Estimated by a model fitted to DFT

crystal & functional & interface separation energy [J m⁻²] \\
\hline
rhombohedral Ba3Nb2O8(0001)/palmierite-type barium orthovanadate (0001) junction & ML-r²SCAN+rVV10 & 1.48 \\